# Properties predicted by machine learning for possibly hypothetical materials (not simulated directly)

Crystal; Theory; Contact potential difference V_CPD [eV]
fcc Au(111) on cubic MgPd(100); ML-r2SCAN+rVV10; 0.78
monoclinic Pd₇Se₂(001) on L21 Co₂FeAl(110); ML-r2SCAN+rVV10; 0.12
cubic HfRu(110) on trigonal Ag₂F(10-10); ML-r2SCAN+rVV10; -0.51
cubic V₃Sn(110) on hexagonal Ti₃Se₄(10-10); ML-r2SCAN+rVV10; -0.05